Rough figures, taken from calculations and perturbed at random

compound; space group; case; functional; remark; result
diamond cubic Si; Fd-3m; Sn on Si's site next to a vacancy of Si; approximate HSE06; -; Eb ((Sn_Si-V_Si)[1−] from Sn_Si[0] + V_Si[1−], energy released on pairing) 1.24 eV
cubic diamond (C); -; pair made of a substitutional Mg atom and a vacancy (MgC–VC); approximate HSE06; -; ε(0/1−) − Ev 2.38 eV
InP; -; pair made of a Si atom occupying an In lattice site and a vacancy on the P sublattice (SiIn–VP); approximate HSE06; at or just beyond a band edge in HSE06; ε(0/1−) − Ev 1.46 eV
GaN; -; pair made of a F atom occupying a N lattice site and an O atom occupying a N lattice site (FN–ON); approximate HSE06; -; Eb (neutral defects, energy released on pairing) 0.29 eV